Neural-network predictions for real and hypothetical materials (not calculations).

Ta4GeRh (P4/mcc), (110) surface by ML-DFT (r2SCAN) -> surface energy 2.58 J m-2
PtPSe4 (C2/m) by ML-r²SCAN+rVV10 -> shear modulus G 19.7 GPa
orthorhombic Cd4SeTe3 (No. 31), Se self-interstitial, Δμ at the growth limit of lowest defect ΔHf by ML-r²SCAN+rVV10 with HSE06 band edges (remark: further charges may be stable) -> formation energy (EF = Eg/2) 1.52 eV
crystalline HfYN2/amorphous ZrO2 stack, interfacial oxygen 7 nm⁻² by ML-DFT (r2SCAN) (remark: a learned potential made the glass) -> work of separation W_sep without relaxation 4.18 J m-2
Ruddlesden–Popper Ba3Zr2O7, Zr-site Al by ML-DD-RSH-CAM (remark: further charges may be stable) -> (0/-1) defect level above the top of the valence band 1.96 eV
tetragonal Hf2ZrRuN (No. 123) by ML-DFT (r2SCAN) -> unscreened plasma frequency 4.27 eV
tetragonal Ba2AgTeO6 (No. 87) by ML-DFT (r2SCAN) (remark: without LO-TO splitting) -> maximum zone-center phonon frequency (no LO-TO splitting) 685 1/cm
Ti2CCl2/ML GeSe by ML-r²SCAN+rVV10 with HSE06 band edges (remark: this method failed a lab check) -> Schottky barrier to the conduction band 1.42 eV
triclinic Na3PaZr2Se6 (No. 2) by ML-r²SCAN+rVV10 -> formation enthalpy -1.52 eV/atom
amorphous Fe-Si-P (8 at.% Si and 7 at.% P, balance Fe) by ML-DFT (r2SCAN) (remark: a learned potential made the glass) -> formation energy -0.03 eV/atom
In0.9375Ga0.0625As0.9375Sb0.0625/Al0.875Ga0.125As0.3125Sb0.6875 on GaSb(001) by ML-HSE06 + SOC (remark: this method failed a lab check) -> conduction-band edge of the second layer above that of the first layer 1.22 eV
amorphous Sr17.3Si15.2Sc6.2La2.5O55.3N3.5 by ML-DFT (r2SCAN) (remark: a learned potential made the glass) -> formation energy -3.18 eV/atom
hexagonal LiVSeS (No. 186), (21-30) surface by ML-DFT (r2SCAN) -> surface energy 0.70 J m-2
orthorhombic Ba3Ge4Se (No. 62), carriers: holes by ML-HSE06 with spin-orbit coupling where it matters, averaged at 300 K, over all directions -> average effective mass of holes with the HSE06 hybrid functional 0.67 m_e
amorphous Fe-P-W-Co (26 at.% P, 9 at.% W and 9 at.% Co, balance Fe) by ML-DFT (r2SCAN) (remark: a learned potential made the glass; the modulus is about 15% above a fully relaxed glass's) -> Young's modulus E 158 GPa
2L-TaFe2Te2 by ML-r²SCAN+rVV10 (remark: this method failed a lab check) -> ideal work of separation 0.370 J m-2